{"formula": "Ti26V39Ir3Ru2", "sg": "#38", "xc": "ML-DFT-r2SCAN", "free-carrier plasma frequency [eV]": 2.17}
{"formula": "Fe4BP3", "sg": "#6", "xc": "ML-DFT-r2SCAN", "estimated band gap [eV]": 0.00}
{"formula": "melt-quenched amorphous Ir7Si8C85 (at.%, density 3.176 g/cm³)", "xc": "ML-r2SCAN+rVV10", "remark": "a learned potential made the glass", "ΔEf [eV atom⁻¹]": 0.57}
{"formula": "ordered Mg0.25Cd0.75O", "sg": "#215", "case": "H interstitial", "xc": "ML-DFT-HSE06", "remark": "further charges may be stable", "donor level (0/+1) above Ev [eV]": 1.82}
{"formula": "YRhAl", "sg": "#62", "xc": "ML-DFT-r2SCAN", "estimated band gap [eV]": 0.00}
{"formula": "In2Hg2Ge2Pt12Au", "sg": "#38", "xc": "ML-DFT-r2SCAN", "modulus of elasticity in shear [GPa]": 45.9}
{"formula": "Mg3SnTePd9(110) surface", "sg": "#59", "xc": "ML-r2SCAN+rVV10", "surface energy σ [J m⁻²]": 1.42}
{"formula": "La4Y2Cu3P3O6", "sg": "Cmc21", "case": "(100) surface, from the bulk band edges", "xc": "ML-DFT-r2SCAN", "E_vac − E_VBM [eV]": 2.85}
{"formula": "FeSi4As4(010) surface", "sg": "#1", "xc": "ML-r2SCAN+rVV10", "surface energy σ [J m⁻²]": 1.23}
{"formula": "SrYAl3O7", "sg": "#35", "xc": "ML-r2SCAN+U and HSE06", "static εr": 10.3}
{"formula": "Na2PdSe2", "sg": "#36", "case": "Na antisite on the Pd site, under the most favorable growth conditions for the defect", "xc": "ML-r2SCAN with HSE06 band edges", "remark": "further charges may be stable", "energy of defect formation with the Fermi level at the gap centre [eV]": 0.69}
{"formula": "SrAl(BO3)F2", "sg": "#190", "xc": "ML-DFT-r2SCAN", "direction-averaged phonon thermal conductivity of the isotopically pure crystal at 300 K from the Boltzmann transport equation with r2SCAN [W/(m·K)]": 1.81}
{"formula": "melt-quenched amorphous P3Te75Se22 (at.%)", "xc": "ML-r2SCAN+rVV10", "remark": "a learned potential made the glass", "dens. [g/cm³]": 5.42}
{"formula": "melt-quenched amorphous Ba21As7Te72 (at.%)", "xc": "ML-r2SCAN with HSE06's shift", "remark": "a learned potential made the glass; this method failed a lab check", "estimated optical band gap (Tauc) [eV]": 1.04}
{"formula": "CuPtS2", "sg": "#84", "case": "temperature: 300", "xc": "ML-DFT-r2SCAN", "direction-averaged phonon thermal conductivity of the isotopically pure crystal at 300 K from the Boltzmann transport equation with r2SCAN [W/(m·K)]": 15.1}
{"formula": "Rb5CoI4", "sg": "#139", "xc": "ML-DFT-HSE06", "estimated band gap [eV]": 2.29}